Values estimated by a neural network for known or invented materials (not calculations):

Task: estimate the ML-r2SCAN+rVV10 result for monolayer SnS on a NbSe₂ electrode.
Answer: unrelaxed work of separation 0.4 J/m²

Q: What does ML-r2SCAN+rVV10 give for monolayer SnS2 on Rh(111)?
A: The unrelaxed work of separation is 3.2 J/m².

Q: What does ML-r2SCAN+rVV10 give for monolayer WSe₂ on a TiSe₂ electrode?
A: The unrelaxed work of separation is 0.3 J/m².

Q: What does ML-r2SCAN+rVV10 give for monolayer PbI2 on graphite?
A: The unrelaxed work of separation is 0.2 J/m².

Task: estimate the ML-r2SCAN+rVV10 result for monolayer ZrS3 on NbS2.
Answer: unrelaxed work of separation 0.3 J/m²

Task: estimate the ML-r2SCAN+rVV10 result for monolayer WSSe (S side down) on In(101).
Answer: unrelaxed work of separation 0.4 J/m²

Task: estimate the ML-r2SCAN+rVV10 result for monolayer MoS₂ on a Pd(100) electrode.
Answer: unrelaxed work of separation 1.7 J/m²

Task: estimate the ML-r2SCAN+rVV10 result for monolayer MoSSe (Se side down) on a NiTe₂ electrode.
Answer: unrelaxed work of separation 0.3 J/m²

Q: What does ML-r2SCAN+rVV10 give for monolayer BiOCl on Ru(0001)?
A: The unrelaxed work of separation is 0.6 J/m².

Q: What does ML-r2SCAN+rVV10 give for monolayer SnSe on ZrSiSe?
A: The unrelaxed work of separation is 0.4 J/m².

Task: estimate the ML-r2SCAN+rVV10 result for monolayer PbI₂ on a NbS₂ electrode.
Answer: unrelaxed work of separation 0.2 J/m²

Task: estimate the ML-r2SCAN+rVV10 result for monolayer PbI₂ on a ZrSiTe electrode.
Answer: unrelaxed work of separation 0.2 J/m²

Task: estimate the ML-r2SCAN+rVV10 result for monolayer Bi₂Te₃ on a Bi(011̄2) electrode.
Answer: unrelaxed work of separation 0.3 J/m²

Q: What does ML-r2SCAN+rVV10 give for monolayer HfSe₂ on a TiN(100) electrode?
A: The unrelaxed work of separation is 0.9 J/m².

Q: What does ML-r2SCAN+rVV10 give for monolayer ZrSe2 on Mg(10-10)?
A: The unrelaxed work of separation is 0.8 J/m².

Q: What does ML-r2SCAN+rVV10 give for monolayer GaTe on WSi2(110)?
A: The unrelaxed work of separation is 0.9 J/m².

Q: What does ML-r2SCAN+rVV10 give for monolayer ZrSe₃ on a Rh(111) electrode?
A: The unrelaxed work of separation is 2.2 J/m².

Q: What does ML-r2SCAN+rVV10 give for monolayer WSe₂ on a Mo(100) electrode?
A: The unrelaxed work of separation is 1.5 J/m².

Q: What does ML-r2SCAN+rVV10 give for monolayer PtSe2 on Tl(10-10)?
A: The unrelaxed work of separation is 0.5 J/m².

Q: What does ML-r2SCAN+rVV10 give for monolayer WSi₂N₄ on a Pd(100) electrode?
A: The unrelaxed work of separation is 0.7 J/m².

Q: What does ML-r2SCAN+rVV10 give for monolayer GaS on a Rh(111) electrode?
A: The unrelaxed work of separation is 1.2 J/m².

Q: What does ML-r2SCAN+rVV10 give for monolayer α-In₂Se₃ (octahedral In down) on a MoSi₂(110) electrode?
A: The unrelaxed work of separation is 1.2 J/m².

Task: estimate the ML-r2SCAN+rVV10 result for monolayer SnS on a TaN(110) electrode.
Answer: unrelaxed work of separation 3.9 J/m²

Task: estimate the ML-r2SCAN+rVV10 result for monolayer WSi₂N₄ on a Ni(111) electrode.
Answer: unrelaxed work of separation 0.5 J/m²

Q: What does ML-r2SCAN+rVV10 give for monolayer α-In₂Se₃ (octahedral In down) on a Cu(110) electrode?
A: The unrelaxed work of separation is 1.4 J/m².

Task: estimate the ML-r2SCAN+rVV10 result for monolayer PtS₂ on a NbSe₂ electrode.
Answer: unrelaxed work of separation 0.3 J/m²

Q: What does ML-r2SCAN+rVV10 give for monolayer Bi2Se3 on Cu3Au(111)?
A: The unrelaxed work of separation is 0.9 J/m².

Task: estimate the ML-r2SCAN+rVV10 result for monolayer WS₂ on a Fe(110) electrode.
Answer: unrelaxed work of separation 1.4 J/m²

Q: What does ML-r2SCAN+rVV10 give for monolayer PdS2 on Tl(10-10)?
A: The unrelaxed work of separation is 0.5 J/m².

Q: What does ML-r2SCAN+rVV10 give for monolayer MoSSe (Se side down) on a Pb(110) electrode?
A: The unrelaxed work of separation is 0.4 J/m².

Task: estimate the ML-r2SCAN+rVV10 result for monolayer MoTe₂ on a NiAl(110) electrode.
Answer: unrelaxed work of separation 0.8 J/m²

Q: What does ML-r2SCAN+rVV10 give for monolayer antimonene on a Pb(110) electrode?
A: The unrelaxed work of separation is 0.4 J/m².